hexagonal Na₂Ba₂US₆ (space group #169); ML-HSE; estimated band gap E_g 2.16 eV
orthorhombic BeGeN₂ (space group #33); ML-r²SCAN; total (electronic + ionic) dielectric constant 9.1
trigonal Fe₂AgSn₂Sb₂S₅ (space group #147); ML-r2SCAN and r2SCAN+rVV10; total (electronic + ionic) dielectric constant 32.6
trigonal AgCuF₆ (space group #149); ML-r2SCAN and HSE06; total (electronic + ionic) dielectric constant 8.4